Machine-learning estimates, not calculations

We ran ML-estimated r2SCAN+rVV10 on Pm-3m YZn(111) on P63/mmc Ta2GaC(0001) and found that its work of separation is 3.37 J/m².

We ran ML-estimated r2SCAN+rVV10 on cubic TiW(111) [bcc (111)] on top of monoclinic ZrTe3(001) and found that its work of separation is 2.7 J/m².